Compound, Symmetry, Functional, Resistivity times mean free path along worst axis [×10⁻¹⁶ Ω m²]
Cu3YTe4, I-42m, ML-r2SCAN meta-GGA, 29.2
tetragonal Sr₂Pd₄Ga₃Sn, P-4m2, ML-r2SCAN meta-GGA, 32.5
tetragonal Sc₂NiGa₅, I4/mmm, ML-r2SCAN meta-GGA, 15.3
MgIrNiGa2, P4/nmm, ML-r2SCAN meta-GGA, 18.5
tetragonal Ba₃CaLa₂Y₆Pt₃, P4/mmm, ML-r2SCAN meta-GGA, 51
tetragonal InRhPtSn₂, P4/nmm, ML-r2SCAN meta-GGA, 26.3
tetragonal Hf₂Ti₃MnTc₂Pt₂, P4/mmm, ML-r2SCAN meta-GGA, 38.9
tetragonal Cu₃TiGa₄, P4/mmm, ML-r2SCAN meta-GGA, 23.4
tetragonal TiRu₂Zn, I4/mmm, ML-r2SCAN meta-GGA, 10.0
monoclinic V₅Ru₂Pt₆Rh₂Au, C2, ML-r2SCAN meta-GGA, 26.4
monoclinic ScCoAl, P2₁/c, ML-r2SCAN meta-GGA, 36.4
SrSc4Se6, Cmcm, ML-r2SCAN meta-GGA, 180